A fitted model's guesses for known or invented materials:

When Mo2NiMgO8 [Cmm2] is calculated with ML-r2SCAN+U shifted to the HSE06 gap, the ideal solar cell efficiency for a 0.5 μm thick absorber with direct absorption only is 1 %.
When Zn3SbCl3 [Pm] is calculated with ML-r2SCAN+rVV10 shifted to the HSE06 gap, the ideal solar cell efficiency for a 0.5 μm thick absorber with direct absorption only is 14 %.
We ran ML-r2SCAN shifted to the HSE06 gap on CsNa2LiH4 [Cmcm] and found that its ideal solar cell efficiency for a 0.5 μm thick absorber with direct absorption only is 0 %.
We ran ML-r2SCAN+rVV10 shifted to the HSE06 gap on Eu2Ca5Sr3Sb3I11 [R-3m] and found that its ideal solar cell efficiency for a 0.5 μm thick absorber with direct absorption only is 26 %.
We ran ML-r2SCAN shifted to the HSE06 gap + SOC on HgPb2O2ICl [Cm] and found that its ideal solar cell efficiency for a 0.5 μm thick absorber with direct absorption only is 5 %.
When V2CoRaNa2O8 [P-3] is calculated with ML-r2SCAN+U shifted to the HSE06 gap, the ideal solar cell efficiency for a 0.5 μm thick absorber with direct absorption only is 0 %.
We ran ML-r2SCAN shifted to the HSE06 gap on zircon-type terbium orthoarsenate and found that its ideal solar cell efficiency for a 0.5 μm thick absorber with direct absorption only is 0 %.
We ran ML-r2SCAN shifted to the HSE06 gap on BiIn2ScAs4O12 [R32] and found that its ideal solar cell efficiency for a 0.5 μm thick absorber with direct absorption only is 0 %.
When C3H6PbN9O [P21/c] is calculated with ML-r2SCAN shifted to the HSE06 gap + SOC, the ideal solar cell efficiency for a 0.5 μm thick absorber with direct absorption only is 2 %.
We ran ML-r2SCAN+U shifted to the HSE06 gap on Pd3Fe9LaBa4S12O15 [C2/c] and found that its ideal solar cell efficiency for a 0.5 μm thick absorber with direct absorption only is 24 %.
When ZrI2Cl2 [P2/c] is calculated with ML-r2SCAN+rVV10 shifted to the HSE06 gap, the ideal solar cell efficiency for a 0.5 μm thick absorber with direct absorption only is 5 %.
We ran ML-r2SCAN+rVV10 shifted to the HSE06 gap on Rb2TcCl4F2 [C2/m] and found that its ideal solar cell efficiency for a 0.5 μm thick absorber with direct absorption only is 1 %.
We ran ML-r2SCAN shifted to the HSE06 gap on BiMoO4F [P21/c] and found that its ideal solar cell efficiency for a 0.5 μm thick absorber with direct absorption only is 0 %.
We ran ML-r2SCAN+rVV10 shifted to the HSE06 gap on K3BBi2 [Ibam] and found that its ideal solar cell efficiency for a 0.5 μm thick absorber with direct absorption only is 23 %.
When AuNaF5 [P-1] is calculated with ML-r2SCAN shifted to the HSE06 gap, the ideal solar cell efficiency for a 0.5 μm thick absorber with direct absorption only is 2 %.
We ran ML-r2SCAN+rVV10 shifted to the HSE06 gap on C14H10F6As2 [P-1] and found that its ideal solar cell efficiency for a 0.5 μm thick absorber with direct absorption only is 0 %.